Surrogate-model predictions

ML-predicted r2SCAN predicts that the +1 state of Pt on interstitial sites in BN (zinc-blende) has a hopping barrier for long-range diffusion of 1.69 eV.